1. Cs2PdI6 (cesium palladium iodide) (space group I4/mmm, no. 139): ML-HSEsol formation energy -0.88 eV per atom
2. intermetallic Sr3AuCr3 (space group C2/m, no. 12): ML-r2SCAN formation energy -0.01 eV per atom
3. intermetallic Mg14Mo49Ir2Pb3 (space group Pm-3m, no. 221): ML-r2SCAN formation energy 0.06 eV per atom
4. NiCuSi2 (nickel copper silicide) (space group Cmm2, no. 35): ML-r2SCAN formation energy -0.20 eV per atom
5. MgNiSi2O6 (space group P2_1/c, no. 14): ML-r2SCAN+U formation energy -2.76 eV per atom
6. TlCuS2 (thallium copper sulfide) (space group C2/m, no. 12): ML-r2SCAN formation energy -0.25 eV per atom
7. Ca8Mn7Si8Rh (space group P4/nmm, no. 129): ML-r2SCAN formation energy -0.53 eV per atom
8. Tl6Ga13Ge13As8 (space group F-43m, no. 216): ML-r2SCAN+rVV10 formation energy -0.11 eV per atom
9. intermetallic Y5Rh6Zn (space group Immm, no. 71): ML-r2SCAN formation energy -0.79 eV per atom
10. SrLaSi2 (space group Cmcm): ML-r2SCAN+rVV10 formation energy -0.68 eV per atom
11. Ba6As3Br2Cl (space group P-3m1, no. 164): ML-r2SCAN+rVV10 formation energy -1.95 eV per atom
12. K2ZnGeO4 (space group Pna2_1, no. 33): ML-r2SCAN formation energy -1.88 eV per atom
13. intermetallic Y5CuGa4 (space group P4/mmm, no. 123): ML-r2SCAN formation energy -0.55 eV per atom
14. C12H18N8O6 (space group P-1, no. 2): ML-r2SCAN+rVV10 formation energy -0.32 eV per atom
15. AuGaSiO5 (space group Pnnm, no. 58): ML-r2SCAN+U formation energy -1.84 eV per atom
16. Tl3TaSe2S2 (space group Cmcm, no. 63): ML-r2SCAN+rVV10 formation energy -0.72 eV per atom